crystal, theory, remark, density [g/cm³]
"amorphous silicon boron tungsten oxynitride (B/(Si+B+W) = 0.21, W/(Si+B+W) = 0.02, N/(N+O) = 0.23)", ML-r²SCAN+rVV10, a learned potential made the glass, 2.42
amorphous Fe63B18Ta14Ni5, ML-r2SCAN, a learned potential made the glass, 9.50
"amorphous hafnium boron germanium oxynitride (B/(Hf+B+Ge) = 0.31, Ge/(Hf+B+Ge) = 0.2, N/(N+O) = 0.09)", ML-r²SCAN+rVV10, a learned potential made the glass, 6.52
amorphous Ti39Ge31Y30 oxide, ML-r²SCAN+rVV10, a learned potential made the glass, 4.50
a-Fe0.41Si0.21P0.38, ML-r2SCAN, a learned potential made the glass, 5.49
amorphous Co56Si25B8Y11, ML-r2SCAN, a learned potential made the glass, 6.69
"amorphous hafnium magnesium oxynitride (Mg/(Hf+Mg) = 0.27, N/(N+O) = 0.5)", ML-r²SCAN+rVV10, a learned potential made the glass, 8.64
Co0.49Fe0.25Zr0.11B0.15 metallic glass, ML-r2SCAN, a learned potential made the glass, 7.85
a-Mg0.6Zr0.4O1.4, ML-r²SCAN+rVV10, a learned potential made the glass, 4.26
a-Ge0.21Si0.31Te0.15Se0.33, ML-r²SCAN+rVV10, a learned potential made the glass, 4.04
a-Nb0.84Y0.16O2.34, ML-r²SCAN+rVV10, a learned potential made the glass, 4.47
a-Ga0.45Ge0.24Se0.31, ML-r²SCAN+rVV10, a learned potential made the glass, 5.07
a-In0.29Ge0.2Se0.51, ML-r²SCAN+rVV10, a learned potential made the glass, 5.40
a-In0.84Zn0.1Sn0.06Ox, ML-r²SCAN+rVV10, a learned potential made the glass, 6.80
a-Pb0.59Al0.41O1.205, ML-r²SCAN+rVV10, a learned potential made the glass, 6.67
a-In0.16Sb0.11Te0.73, ML-r²SCAN+rVV10, a learned potential made the glass, 5.82
a-Si0.72Ge0.15Al0.13O1.935, ML-r²SCAN+rVV10, a learned potential made the glass, 2.49
amorphous Ge20W49Te31, ML-r²SCAN+rVV10, a learned potential made the glass, 10.89
a-Zr0.46Al0.45Si0.09O1.775, ML-r²SCAN+rVV10, a learned potential made the glass, 4.29
amorphous Ge87Ba7Y6 oxide, ML-r²SCAN+rVV10, a learned potential made the glass, 4.14
amorphous Sb22Ge15S63, ML-r²SCAN+rVV10, a learned potential made the glass, 3.42
a-Nb0.59Zr0.41O2.295, ML-r²SCAN+rVV10, a learned potential made the glass, 4.85
amorphous In53Zn25Sn22 oxide, ML-r²SCAN+rVV10, a learned potential made the glass, 6.59
a-Si0.68P0.32O2.16, ML-r²SCAN+rVV10, a learned potential made the glass, 2.33
a-K0.64In0.25Li0.11O0.75, ML-r²SCAN+rVV10, a learned potential made the glass, 3.95
"amorphous tungsten boron oxynitride (B/(W+B) = 0.1, N/(N+O) = 0.56)", ML-r²SCAN+rVV10, a learned potential made the glass, 8.07
amorphous Au71Ba29 oxide, ML-r²SCAN+rVV10, a learned potential made the glass, 7.66
a-Sn0.63Mg0.2Si0.17O1.8, ML-r²SCAN+rVV10, a learned potential made the glass, 5.37
Fe0.53Co0.27Hf0.11Zr0.09 metallic glass, ML-r2SCAN, a learned potential made the glass, 8.97
a-Ta0.75Hf0.25O2.375, ML-r²SCAN+rVV10, a learned potential made the glass, 7.98
amorphous Si63Y19B12Al6 oxide, ML-r²SCAN+rVV10, a learned potential made the glass, 2.87
"amorphous lanthanum gallium silicon oxynitride (Ga/(La+Ga+Si) = 0.39, Si/(La+Ga+Si) = 0.07, N/(N+O) = 0.55)", ML-r²SCAN+rVV10, a learned potential made the glass, 5.87